Task: estimate the ML-r2SCAN+rVV10 with HSE06 band edges result for a tetragonal RuO$_{2}$(110) contact to orthorhombic Ag$_{2}$SiO$_{3}$(001) (remark: this method failed a lab check).
Answer: Schottky barrier to the conduction band 0.8 eV

Task: estimate the ML-r2SCAN+rVV10 with HSE06 band edges result for a hexagonal WC(11-20) contact to cubic C(110), fit 2 (remark: this method failed a lab check).
Answer: Schottky barrier to the conduction band 4.1 eV

Task: estimate the ML-r2SCAN+rVV10 with HSE06 band edges result for Pnma Ni3B(001) on I4/mmm Sr2TiO4(001) (remark: this method failed a lab check).
Answer: Schottky barrier to the conduction band 0.4 eV

Task: estimate the ML-r2SCAN+rVV10 with HSE06 band edges result for a hexagonal Ti$_{2}$AlN(0001) contact to trigonal HfSe$_{2}$(0001) (remark: this method failed a lab check).
Answer: Schottky barrier to the conduction band 0.1 eV

Q: What does ML-r2SCAN+rVV10 with HSE06 band edges give for a cubic Li(110) contact to orthorhombic Ba$_{2}$ZnSb$_{2}$(010) (remark: this method failed a lab check)?
A: The Schottky barrier to the conduction band is 0.0 eV.

Q: What does ML-r2SCAN+rVV10 with HSE06 band edges give for a monoclinic Ir$_{4}$Si$_{5}$(100) contact to trigonal SrMg$_{2}$N$_{2}$(10-11), fit 2 (remark: this method failed a lab check)?
A: The Schottky barrier to the conduction band is 1.1 eV.

Q: What does ML-r2SCAN+rVV10 with HSE06 band edges give for a cubic CoS$_{2}$(100) contact to tetragonal PrSF(001) (remark: this method failed a lab check; 4f levels left out)?
A: The Schottky barrier to the conduction band is 0.1 eV.

Task: estimate the ML-r2SCAN+rVV10 with HSE06 band edges result for an orthorhombic WP$_{2}$(010) contact to SiO$_{2}$(001) (P4$_{1}$2$_{1}$2) (remark: this method failed a lab check).
Answer: Schottky barrier to the conduction band 3.3 eV

Q: What does ML-r2SCAN+rVV10 with HSE06 band edges give for an orthorhombic PtGe(101) contact to rhombohedral Ga$_{2}$O$_{3}$(0001) (remark: this method failed a lab check)?
A: The Schottky barrier to the conduction band is 1.6 eV.

Q: What does ML-r2SCAN+rVV10 with HSE06 band edges give for a trigonal PtSe$_{2}$(0001) contact to orthorhombic BiGaO$_{3}$(100) (remark: this method failed a lab check)?
A: The Schottky barrier to the conduction band is 1.4 eV.

Task: estimate the ML-r2SCAN+rVV10 with HSE06 band edges result for a hexagonal NbB$_{2}$(0001) contact to tetragonal MnF$_{2}$(100) (remark: this method failed a lab check).
Answer: Schottky barrier to the conduction band 2.4 eV

Q: What does ML-r2SCAN+rVV10 with HSE06 band edges give for a tetragonal W$_{2}$B(001) contact to HfO$_{2}$(010) (Pbca) (remark: this method failed a lab check)?
A: The Schottky barrier to the conduction band is 1.6 eV.

Q: What does ML-r2SCAN+rVV10 with HSE06 band edges give for an orthorhombic HfGe$_{2}$(010) contact to orthorhombic AlInN$_{2}$(100) [wurtzite (11-20)] (remark: this method failed a lab check)?
A: The Schottky barrier to the conduction band is 0.3 eV.

Q: What does ML-r2SCAN+rVV10 with HSE06 band edges give for Fm-3m YSe(100) on Fd-3m C(100) (remark: this method failed a lab check)?
A: The Schottky barrier to the conduction band is 4.3 eV.

Q: What does ML-r2SCAN+rVV10 with HSE06 band edges give for a rhombohedral PdCoO$_{2}$(0001) contact to hexagonal YSF(0001) (remark: this method failed a lab check)?
A: The Schottky barrier to the conduction band is 1.4 eV.

Task: estimate the ML-r2SCAN+rVV10 with HSE06 band edges result for a tetragonal IrO$_{2}$(101) contact to rhombohedral CaCO$_{3}$(10-14) (remark: this method failed a lab check).
Answer: Schottky barrier to the conduction band 4.3 eV